Machine-learning estimates for known or invented materials (not calculations):

Al6Nb3O2 [Pma2, #28]
functional: ML-DFT-r2SCAN
heat of formation: -1.04 eV/atom

Pd8IrAl4Sc6Zr6 [R3m, #160]
functional: ML-DFT-r2SCAN
heat of formation: -0.78 eV/atom